Machine-learning estimates for known or invented materials.

Crystal  Method  Unrelaxed W<sub>sep</sub> [J m-2]
1L PtS<sub>2</sub> contacted by VTe<sub>2</sub>  ML-r²SCAN+rVV10  0.29
1L Bi<sub>2</sub>Te<sub>3</sub> contacted by VS<sub>2</sub>  ML-r²SCAN+rVV10  0.29
1L WSSe (S side down) contacted by TaC (100)  ML-r²SCAN+rVV10  0.67
1L Sb<sub>2</sub>Te<sub>3</sub> contacted by Pt<sub>3</sub>Sn (111)  ML-r²SCAN+rVV10  1.30